Calculated results with some random noise added

compound; space group; case; theory; long-range migration barrier (in all three dimensions) [eV]
CaF2; Fm-3m; Si migration by the interstitial mechanism, fluorite-type, charge 0; approximate r2SCAN; 0.48